Estimates for ideal, clean interfaces

1. V$_{5}$Si$_{3}$(100) on top of LiTl(100): ML-predicted r2SCAN+rVV10 separation work 2.63 J/m2
2. hexagonal GaN(11$\bar{2}$0) on top of BiFeO$_{3}$(11$\bar{2}$0): ML-predicted r2SCAN+rVV10 separation work 1.82 J/m2
3. FePt(001) on top of TmMg(100): ML-predicted r2SCAN+rVV10 separation work 3.99 J/m2
4. film of Co(0001) on NbN(001) (rock salt type): ML-predicted r2SCAN+rVV10 (remark: this method has passed no lab check, and failed one on pairs that react) ideal work of separation (W$_{sep}$) 3.07 J/m2
5. WB(001) on top of CaAg(010): ML-predicted r2SCAN+rVV10 separation work 2.15 J/m2
6. F-43m ZnTe(111)A on F-43m GaSb(111)B: ML-predicted r2SCAN+rVV10 separation work 1.62 J/m2
7. film of CuAu(101) on TiC(110) (rock salt type): ML-predicted r2SCAN+rVV10 (remark: this method has passed no lab check, and failed one on pairs that react) ideal work of separation (W$_{sep}$) 3.14 J/m2
8. PbS(111) on top of SrTa$_{2}$O$_{6}$(101): ML-predicted r2SCAN+rVV10 separation work 1 J/m2
9. CaTi$_{2}$O$_{4}$(001) on top of hexagonal Co(10$\bar{1}$1): ML-predicted r2SCAN+rVV10 separation work 2.47 J/m2
10. TiN(100) on top of MgAg(100): ML-predicted r2SCAN+rVV10 separation work 1.19 J/m2
11. TaTe$_{4}$(110) on top of Co$_{2}$MnSi(110): ML-predicted r2SCAN+rVV10 separation work 1.58 J/m2
12. PdSb$_{2}$(111) on top of CdTe(111)B: ML-predicted r2SCAN+rVV10 (remark: this method failed a lab check: work of separation) separation work 1.42 J/m2
13. P3121 BeF2(10-10) on C2/m AlWO4(20-1): ML-predicted r2SCAN+rVV10 separation work 1.16 J/m2
14. P6/mmm YSi2(11-20) on R-3m Bi(0001): ML-predicted r2SCAN+rVV10 separation work 0.65 J/m2
15. ZrMo$_{2}$(111) on top of FeSn(0001): ML-predicted r2SCAN+rVV10 separation work 4.63 J/m2
16. Ti$_{2}$N(110) on top of Cu(111): ML-predicted r2SCAN+rVV10 separation work 3.45 J/m2
17. Fm-3m Yb(111) on R-3m LiPb(10-11): ML-predicted r2SCAN+rVV10 separation work 1.67 J/m2
18. Pm-3m Fe4N(100) on P4/nmm AcOBr(001): ML-predicted r2SCAN+rVV10 (remark: this method failed a lab check: work of separation) separation work 0.48 J/m2
19. ZrW$_{2}$(100) on top of CuCl(100): ML-predicted r2SCAN+rVV10 (remark: this method failed a lab check: work of separation) separation work 3.14 J/m2
20. AlF$_{3}$(01$\bar{1}$2) on top of Sr$_{2}$TiO$_{4}$(110): ML-predicted r2SCAN+rVV10 separation work 1.13 J/m2
21. Cu$_{2}$ZnGeTe$_{4}$(100) on top of MgO(100): ML-predicted r2SCAN+rVV10 separation work 0.21 J/m2
22. Pt(111) on Ta-ended TaN(0001) (ε-TaN structure): ML-predicted r2SCAN+rVV10 (remark: this method has passed no lab check, and failed one on pairs that react) ideal work of separation (W$_{sep}$) 6.45 J/m2
23. SrMg(100) on top of HfRu(110): ML-predicted r2SCAN+rVV10 separation work 2.41 J/m2
24. Mo(110) on top of Hf$_{3}$Ge(110): ML-predicted r2SCAN+rVV10 separation work 4.77 J/m2